formula  symmetry  functional  elastic constant C12 [GPa]
Ta6Ga3Co2P  Pnnm  ML-r2SCAN  136
trigonal Al₄Fe₈CO₃  #164  ML-r2SCAN  101